Estimates, from a fitted model

# ML-estimated band-gap energy [eV]; ML-estimated heat conductivity [W m⁻¹ K⁻¹]; ML-estimated melting point [K]
Sr4HfBe6N8 is 2.85 2.7 1973
GaBr4 is 3.92 1.0 342
K2SeO3 is 4.97 1.4 935
Cu0.11Zn0.89O is 2.93 12 1860
CsO6W0.9Zn1.1 is 3.62 1.5 1105